Estimated by a model fitted to DFT

ML-estimated r2SCAN+rVV10 predicts that Pt3Sn (111)/Li2O (110) (antifluorite structure) (remark: this method failed a lab check: a work of adhesion's change between two substrates) has a work of interfacial separation per unit area of 1.17 J/m^2.

ML-estimated r2SCAN+rVV10 gives Fm-3m HoTe(100) on P-3m1 MgCl2(0001) (remark: this method failed a lab check: work of separation) an interface separation energy of 0.28 J/m^2.